{"formula": "trigonal Sr3Cu2TiO9", "sg": "P-3m1", "xc": "ML-HSE", "predicted electronic band gap [eV]": 0.00}
{"formula": "NASICON LiTi2(PO4)3", "xc": "ML-HSE", "predicted electronic band gap [eV]": 4.39}